Machine-learning estimates, not calculations

When MgCl2(0001) with a PtS2(0001) overlayer is calculated with ML-estimated r2SCAN+rVV10, the work of separation is 0.25 J/m².

We ran ML-estimated r2SCAN+rVV10 on Pm-3m Sr3SnO(100) on P4/mmm CoPt(100) and found that its work of separation is 2.78 J/m².

When Pd7Se2(10-1) with a Sr3SnO(100) overlayer is calculated with ML-estimated r2SCAN+rVV10, the work of separation is 2.42 J/m².

When SrCaSn(100) with a Ti(10-11) overlayer is calculated with ML-estimated r2SCAN+rVV10 (remark: this method failed a lab check: work of separation), the work of separation is 1.46 J/m².

When cubic SrZrO3(110) with an In(110) overlayer is calculated with ML-estimated r2SCAN+rVV10 (remark: this method failed a lab check: work of separation), the work of separation is 0.68 J/m².

When Pm-3m TmAu(111) on P63/mmc Ti(0001) is calculated with ML-estimated r2SCAN+rVV10, the work of separation is 3 J/m².

When cubic CdSe(110) with a ZrMo2(110) overlayer is calculated with ML-estimated r2SCAN+rVV10 (remark: this method failed a lab check: work of separation), the work of separation is 2.26 J/m².

When Na2PtO2(010) with an In(110) overlayer is calculated with ML-estimated r2SCAN+rVV10 (remark: this method failed a lab check: work of separation), the work of separation is 0.81 J/m².

When Al3Sc(111) on SnO(001) (litharge structure) is calculated with ML-estimated r2SCAN+rVV10 (remark: this method failed a lab check: a work of adhesion's change between two substrates), the work of separation is 0.75 J/m².

We ran ML-estimated r2SCAN+rVV10 on I41md TaP(101) on Fd-3m NdMg2(110) and found that its work of separation is 2.85 J/m².

We ran ML-estimated r2SCAN+rVV10 on LaSeF(10-10) with a Ni2Ge(100) overlayer (remark: this method failed a lab check: work of separation) and found that its work of separation is 0.48 J/m².

We ran ML-estimated r2SCAN+rVV10 on Pm-3m PrMg(100) on P4/mmm NbIr(101) and found that its work of separation is 2.95 J/m².

We ran ML-estimated r2SCAN+rVV10 on Si3Ge(112) [diamond structure (110)] with an YIr2(100) overlayer (remark: this method failed a lab check: work of separation) and found that its work of separation is 3.87 J/m².

When P63/mmc RhTe(10-10) on Fd-3m Ge(111) is calculated with ML-estimated r2SCAN+rVV10 (remark: this method failed a lab check: work of separation), the work of separation is 1.17 J/m².

When P4/mmm FePt(101) on Fd-3m Ge(111) is calculated with ML-estimated r2SCAN+rVV10 (remark: this method failed a lab check: work of separation), the work of separation is 2.17 J/m².

When YN(100) with a RuP2(010) overlayer is calculated with ML-estimated r2SCAN+rVV10, the work of separation is 1.05 J/m².

When Ir2P(100) with an Al(110) overlayer is calculated with ML-estimated r2SCAN+rVV10, the work of separation is 5.68 J/m².

When Co2MnSi(110) with a Hf5Si3(10-11) overlayer is calculated with ML-estimated r2SCAN+rVV10, the work of separation is 3.5 J/m².

We ran ML-estimated r2SCAN+rVV10 on TiO2(110) (P4_2/mnm) with a ZrTe2(0001) overlayer (remark: this method failed a lab check: work of separation) and found that its work of separation is 0.22 J/m².

We ran ML-estimated r2SCAN+rVV10 on BeO(11-20) with a Nb4N5(100) overlayer (remark: this method failed a lab check: work of separation) and found that its work of separation is 1.22 J/m².

When PtS(110) with a Ta5B6(010) overlayer is calculated with ML-estimated r2SCAN+rVV10 (remark: this method failed a lab check: work of separation), the work of separation is 2.67 J/m².

When Ar(110) with a HfS2(0001) overlayer is calculated with ML-estimated r2SCAN+rVV10, the work of separation is 0.13 J/m².

We ran ML-estimated r2SCAN+rVV10 on Rb2PtC2(11-20) with a CaMg2N2(0001) overlayer and found that its work of separation is 0.63 J/m².

When TiSi(001) with an YbIn(110) overlayer is calculated with ML-estimated r2SCAN+rVV10, the work of separation is 2.11 J/m².